Surrogate-model predictions

crystal & method & remark & W_sep [J/m2] \\
\hline
rhombohedral AgScO2(0001) with a hexagonal chromium antimonide (0001) overlayer & estimated r²SCAN+rVV10 & this method failed a lab check: work of separation & 2.52 \\
titanium dioxide (101) [I41/amd] with a hexagonal tungsten carbide (11-20) overlayer & estimated r²SCAN+rVV10 & this method failed a lab check: work of separation & 2.22 \\
tetragonal xenon difluoride (101) with a hexagonal molybdenum mononitride (10-10) overlayer & estimated r²SCAN+rVV10 & this method failed a lab check: work of separation & 3.47 \\
P63/mmc Ti(10-11) on Fm-3m PbS(111) & estimated r²SCAN+rVV10 & this method failed a lab check: work of separation & 2.78 \\
iridium(001) in contact with C-terminated Ti3AlC(111) & estimated r²SCAN+rVV10 & this method has passed no lab check, and failed one on pairs that react & 5.69 \\
cubic aluminum phosphide (110) with an orthorhombic zirconium digermanide (010) overlayer & estimated r²SCAN+rVV10 & this method failed a lab check: work of separation & 1.78 \\
rhombohedral strontium nitride iodide (0001) with a cubic LaPb3(100) overlayer & estimated r²SCAN+rVV10 & this method failed a lab check: work of separation & 0.38 \\
α-BaCu2S2(100) with an orthorhombic ZrPtGe(101) overlayer & estimated r²SCAN+rVV10 & this method failed a lab check: work of separation & 2.5 \\
P6322 Ni3N(11-21) on Pbcn MgTe2O5(001) & estimated r²SCAN+rVV10 & this method failed a lab check: work of separation & 0.72 \\
tetragonal niobium arsenide (101) with a hexagonal iron monostannide (20-21) overlayer & estimated r²SCAN+rVV10 & - & 2.07 \\
antifluorite dirhodium phosphide (100) with a CrB-type nickel monoboride (111) overlayer & estimated r²SCAN+rVV10 & - & 4.8 \\
orthorhombic FeAl3Si2(100) with an orthorhombic V3B4(001) overlayer & estimated r²SCAN+rVV10 & - & 3.56 \\
D03 triiron silicide (111) with a delafossite PtCoO2(0001) overlayer & estimated r²SCAN+rVV10 & - & 5.67 \\
orthorhombic nickel germanide (011) with a tetragonal titanium trialuminide (112) overlayer & estimated r²SCAN+rVV10 & - & 2.22 \\
CsCl-type YbIn(111) with a cubic iridium(110) overlayer & estimated r²SCAN+rVV10 & - & 3.78 \\
P63/mmc Re(10-11) on Pnma Cs2S(101) & estimated r²SCAN+rVV10 & this method failed a lab check: work of separation & 0.71 \\
cubic silicon(100) with a tetragonal lanthanum copper oxysulfide (102) overlayer & estimated r²SCAN+rVV10 & - & 1.72 \\
tetragonal InGaP2(100) [zincblende (110)] with an orthorhombic Ba3P4(010) overlayer & estimated r²SCAN+rVV10 & - & 0.98 \\
tetragonal yttrium tetraboride (001) with an orthorhombic Ti6Ge5(010) overlayer & estimated r²SCAN+rVV10 & - & 3.28 \\
strontium(111) in contact with ditantalum silicide (101) & estimated r²SCAN+rVV10 & this method has passed no lab check, and failed one on pairs that react & 1.78 \\
rhombohedral gallium oxide (01-12) with a hexagonal Ti2GaC(0001) overlayer & estimated r²SCAN+rVV10 & this method failed a lab check: work of separation & 4.28 \\
sodium(110) in contact with CoO-terminated PtCoO2(01−11) & estimated r²SCAN+rVV10 & this method has passed no lab check, and failed one on pairs that react & 1.51 \\
monoclinic Gd3BiO3(100) with a cubic zirconium oxysulfide (110) overlayer & estimated r²SCAN+rVV10 & - & 1.58 \\
orthorhombic Pd7Se4(010) with a titanium disilicide (010) [Cmcm] overlayer & estimated r²SCAN+rVV10 & - & 3.27 \\